To the reader: each result here is what a machine-learned model estimates the named functional would give, not a calculation or measurement. Some random noise has been added.

Within the ML-estimated HSE06 approximation, the binding energy Eb for neutral pair from neutral constituents (energy released on pairing) for interstitial Cu next to interstitial Nb in zinc-blende SiGe (F-43m, an ordered alloy) takes the value 0.5 eV.
Note on H on Ge's site next to interstitial Ag in diamond-cubic Ge (Fd-3m): binding energy (positive if they attract) (between neutral defects) with ML-estimated HSE06 is 2.40 eV.
The pairing energy (positive if bound) for neutral defects for the complex formed by germanium-site bromine and germanium-site copper in zinc-blende SiGe (an ordered alloy), according to ML-estimated HSE06, is about 1.8 eV.
If you need the pairing energy (neutral defects, isolated defects minus complex) for a pair made of a Pd interstitial and Si-site Ga (Pd<sub>i</sub>–Ga<sub>Si</sub>) in zinc-blende Si<sub>0.5</sub>Ge<sub>0.5</sub> (alloy in an ordered configuration), ML-estimated HSE06 gives 1.46 eV.
The table lists the ML-estimated HSE06 E_bind (neutral defects, isolated defects minus complex) for the S(Si)–Pt(Si) pair in silicon as 2.0 eV.
Within ML-estimated HSE06, the binding energy (positive if they attract) (between neutral defects) for the Ni_Ge–Mo_i pair in diamond-cubic Ge comes to 2.3 eV.
The table lists the ML-estimated HSE06 E_bind (neutral pair from neutral constituents, isolated defects minus complex) for a S_Si-N_i pair in silicon-I as 1.7 eV.
At the ML-estimated HSE06 level, the pairing energy (positive if bound) for neutral defects for a cadmium–tungsten defect pair (Cd_Ge–W_Ge) in zinc-blende Si0.5Ge0.5 (compositionally ordered alloy) is about 0.5 eV.
The ML-estimated HSE06 data give the incremental binding energy (separate cluster and interstitial minus the combined complex, all neutral) for the complex formed when one Cr atom in an interstitial position joins a vacancy decorated with two S on adjacent substitutional sites in α-germanium as 2.7 eV.
Checked the ML-estimated HSE06 binding energy Eb for neutral defects (positive = bound) for vanadium on Si's site next to interstitial Ru in diamond cubic Si (Fd-3m) and got 1.5 eV.
Within ML-estimated HSE06, the total cluster binding energy for a vacancy with one Ga and one S on neighbouring lattice sites in elemental silicon (remark: all defects neutral) comes to 4.2 eV.
Turning to an extra Mn atom between lattice sites trapped by the dopant-decorated vacancy TeV in diamond-cubic germanium (remark: all defects neutral), the ML-estimated HSE06 incremental interstitial binding energy amounts to 2.98 eV.
For the (C_Si + Sc_Si) complex in zinc-blende Si0.5Ge0.5 (ordered alloy structure), ML-estimated HSE06 gives the association energy (neutral defects, isolated defects minus complex) as about 0.5 eV.
The ML-estimated HSE06 data give the complex binding energy for neutral pair from neutral constituents (positive = bound) for Au on Si's site next to Sc on Si's site in zinc-blende SiGe (F-43m, an ordered alloy) as 1.0 eV.
With the ML-estimated HSE06 functional, the binding energy (positive if they attract) (between neutral defects) for Sn on Si's site next to Sn on Si's site in diamond cubic Si (Fd-3m) works out to -0.08 eV.
As for the (Li_Si–H_Ge) defect complex in zinc-blende SiGe (ordered alloy phase), the binding energy Eb (neutral pair from neutral constituents, > 0 is attractive) with ML-estimated HSE06 comes out at 2.02 eV.
The ML-estimated HSE06 number for the pair binding energy (neutral pair from neutral constituents, > 0 is attractive) of a manganese–fluorine defect pair (Mn_i–F_Si) in zinc-blende SiGe (ordered arrangement of the alloy atoms) is about 2.1 eV.
